formula & space group & theory & remark & result \\
\hline
hexagonal Sc₂Mn₂O₇ & P-62m & ML-r2SCAN+U & without LO-TO splitting & highest Γ-point phonon frequency 777 cm-1 \\
selenium in silver at 450 K & - & ML-r2SCAN & - & ΔG_seg (bulk → GB) -0.35 eV \\
Y2Fe8PdPb & P21/m & ML-r2SCAN & - & predicted band gap 0.00 eV \\
Bi₂Se₃(0001) [R-3m] covered by SiO₂(101) [P4₁2₁2] & - & ML-r2SCAN+rVV10 & this method failed a lab check & work of separation 0.84 J m⁻² \\
tetragonal SrMgTe₂ (112) & P-4m2 & an ML model of the study of adsorption in HSE06+D4 (starting from r2SCAN's structures) & - & energy of adsorption of sulfur from D4-corrected HSE06 -0.15 eV \\
a-Ge₂₃Sb₂₅Te₃₉Se₁₃ & - & an ML model of a learned potential & - & density 5.58 g/cm^3 \\
tetragonal Fe₂B & I4/mcm & ML-r2SCAN & without LO-TO splitting & highest Γ-point phonon frequency 580 cm-1 \\
amorphous 70.9Ta₂O₅–29.1ZnO (mol%) & - & ML-r2SCAN+rVV10 & a learned potential made the glass & modulus of elasticity in tension 93 GPa \\